Surrogate-model predictions

Q: What does ML-estimated HSE06 give for a Cr atom at an interstitial site beside C replacing an O atom in monoclinic HfO2 [P21/c]?
A: The energy gain upon C_O(+3) + Cr_i(+1) → C_O–Cr_i(+4) is 0.52 eV.

Q: What does ML-HSE06 give for the C_Ga-Ca_Ga pair in CuAu-type InGaAs2 (an ordered alloy)?
A: The binding energy with pair and constituents neutral is 1.27 eV.